Surrogate-model predictions for real and hypothetical materials (not simulated directly):

ML-r²SCAN+rVV10 with HSE06 band edges predicts that tetragonal TeO2 (101)/orthorhombic YF3 (010) has a valence band lineup (TeO2 measured from YF3) of 3.27 eV.
ML-r²SCAN+rVV10 with HSE06 band edges predicts that X1-La2SiO5 (010)/orthorhombic K2PtS2 (011) has a valence band lineup (La2SiO5 measured from K2PtS2) of -2.46 eV.
ML-r²SCAN+rVV10 with HSE06 band edges gives rhombohedral RbHoS2 (0001)/trigonal La2O3 (01-11), lattice match 2 (remark: 4f levels left out) a valence band lineup (RbHoS2 measured from La2O3) of 3.37 eV.
ML-r²SCAN+rVV10 with HSE06 band edges gives rhombohedral Ga2O3 (0001)/tetragonal MnF2 (100) a valence band lineup (Ga2O3 measured from MnF2) of -0.90 eV.
ML-r²SCAN+rVV10 with HSE06 band edges predicts that P21/c Pb2O3(100) on Fd-3m Ge(100), fit 2 has a valence band lineup (Pb2O3 measured from Ge) of -1.48 eV.
ML-r²SCAN+rVV10 with HSE06 band edges gives cubic Ba2MgWO6 (100)/cubic SiC2N4 (100) a valence band lineup (Ba2MgWO6 measured from SiC2N4) of -0.44 eV.
ML-r²SCAN+rVV10 with HSE06 band edges predicts that orthorhombic Ag3AsS4 (110)/wurtz-stannite Cu2HgSiSe4 (010) has a valence band lineup (Ag3AsS4 measured from Cu2HgSiSe4) of -0.38 eV.
ML-r²SCAN+rVV10 with HSE06 band edges predicts that I41/amd HfSiO4(101) on R-3m AgScO2(0001) has a valence band lineup (HfSiO4 measured from AgScO2) of -1.73 eV.
ML-r²SCAN+rVV10 with HSE06 band edges predicts that orthorhombic SrHfO3 (001)/orthorhombic SrZnO2 (001), lattice match 2 has a valence band lineup (SrHfO3 measured from SrZnO2) of -0.66 eV.
ML-r²SCAN+rVV10 with HSE06 band edges predicts that β-TeO3 (01-12)/cubic CdS (110) has a valence band lineup (TeO3 measured from CdS) of -2.15 eV.
ML-r²SCAN+rVV10 with HSE06 band edges predicts that tetragonal SnO (001)/cuprite Cu2O (110), lattice match 3 has a valence band lineup (SnO measured from Cu2O) of 0.51 eV.
ML-r²SCAN+rVV10 with HSE06 band edges predicts that cubic Dy2O3 (110)/tetragonal ZnCN2 (110) (remark: 4f levels left out) has a valence band lineup (Dy2O3 measured from ZnCN2) of -0.46 eV.